a-Ga-Se (46 at.% Se, balance Ga) | ML-r2SCAN (remark: a learned potential made the glass) | static dielectric constant: 14.0
WMn₂Fe₂Ge (tungsten manganese iron germanide) [Amm2, #38] | ML-r²SCAN+rVV10 | intraband plasma frequency: 2.30 eV
amorphous silicon tantalum oxide (Si₀.₆₉Ta₀.₃₁O₂.₁₅₅) | ML-r2SCAN (remark: a learned potential made the glass) | estimated E_gap (incl. tail states): 4.17 eV
K₃La₂BiS₆ (potassium lanthanum bismuth sulfide) [C2/m, #12] | ML-HSE06 | estimated energy gap: 3.58 eV